Machine-learning estimates, not calculations

Compound; Functional; Remark; Work of separation W_sep [J/m^2]
Pca21 HfO2(110) on Fm-3m Cs2PbCl6(100); ML-r²SCAN+rVV10; -; 0.4
Sc3InN(111) (Pm-3m)/Ge(111) (Fd-3m) interface; ML-r²SCAN+rVV10; this method failed a lab check: work of separation; 2.56
MnGa(001) (P4/mmm)/WSe2(0001) (P63/mmc) interface; ML-r²SCAN+rVV10; this method failed a lab check: work of separation; 1.01
Fm-3m Ag(111) on Fm-3m PaAs(100); ML-r²SCAN+rVV10; -; 1.68
I4/mmm Gd2BiO2(001) on Ima2 Ba2In2O5(100); ML-r²SCAN+rVV10; this method failed a lab check: work of separation; 3.24
TaNi3(010) (Pmmn)/RbHoS2(0001) (R-3m) interface; ML-r²SCAN+rVV10; this method failed a lab check: work of separation; 0.46
Sr3P2O8(0001) (R-3m)/NaCl(100) (Fm-3m) interface; ML-r²SCAN+rVV10; -; 0.4
Ni(110) (Fm-3m)/Sr2Si(100) (Pnma) interface; ML-r²SCAN+rVV10; this method failed a lab check: work of separation; 2.33
Ru(0001) (P63/mmc)/NiBr2(0001) (R-3m) interface; ML-r²SCAN+rVV10; this method failed a lab check: work of separation; 0.47
Cmcm LaRh(010) on Im-3m Fe(110); ML-r²SCAN+rVV10; -; 2.39
FePt(001) (P4/mmm)/NiSi(001) (Pnma) interface; ML-r²SCAN+rVV10; -; 4.56
F-43m ZnS(110) on F-43m SiC(110); ML-r²SCAN+rVV10; -; 1.55
CoGa(110) (Pm-3m)/Pt(111) (Fm-3m) interface; ML-r²SCAN+rVV10; -; 3.87
TiAl(101)/ZrO2(101) (tetragonal zirconia type) interface; ML-r²SCAN+rVV10; this method failed a lab check: a work of adhesion's change between two substrates; 1.66
Im-3m Na(100) on Pm-3m NbRh3(100); ML-r²SCAN+rVV10; -; 1.64
Ba3P4(110) (Fdd2)/PtGeSe(100) (Pca21) interface; ML-r²SCAN+rVV10; -; 1.11
Pm-3m Pd3Sn(110) on Pnma PtSi(011); ML-r²SCAN+rVV10; -; 3.07
Mg2Sn(111) (Fm-3m)/Sb2TeSe2(0001) (R3m) interface; ML-r²SCAN+rVV10; -; 0.47
MgPdF6(01-12) (R-3)/CaCN2(01-12) (R-3m) interface; ML-r²SCAN+rVV10; -; 0.82
BaSiO3(001) (P212121)/TaVO5(101) (Pnma) interface; ML-r²SCAN+rVV10; -; 0.44
P4/nmm SnO(001) on P4/mmm TlAlF4(001); ML-r²SCAN+rVV10; -; 0.28
ZrSi2(010) (Cmcm)/HoTl(111) (Pm-3m) interface; ML-r²SCAN+rVV10; -; 2.58
Ag(111) (Fm-3m)/TmMg(110) (Pm-3m) interface; ML-r²SCAN+rVV10; -; 2.35
Cmcm CaAg(010) on P21/c Ba3P14(010); ML-r²SCAN+rVV10; this method failed a lab check: work of separation; 1.1
TaSi2(10-11) (P6422)/TaGe2(10-11) (P6222) interface; ML-r²SCAN+rVV10; -; 3.94
Pnma TiB(210) on R-3 CaSnO3(0001); ML-r²SCAN+rVV10; this method failed a lab check: work of separation; 0.92
ZrIr3(100) (Pm-3m)/GaSb(100) (F-43m) interface; ML-r²SCAN+rVV10; this method failed a lab check: work of separation; 3.3
TiSe2(0001) (P-3m1)/Pt3Si(110) (C2/m) interface; ML-r²SCAN+rVV10; -; 1.05
Ta2GaC(0001) (P63/mmc)/NbRu(111) (P4/mmm) interface; ML-r²SCAN+rVV10; -; 5.18
NiB(111) (Cmcm)/Co(10-11) (P63/mmc) interface; ML-r²SCAN+rVV10; -; 4.49
TaSe3(001) (P21/m)/NiSb(0001) (P63/mmc) interface; ML-r²SCAN+rVV10; -; 1.85
Zn2SnO4(001) (Imma) [spinel (100)]/SrZrO3(110) (Pm-3m) interface; ML-r²SCAN+rVV10; -; 1.65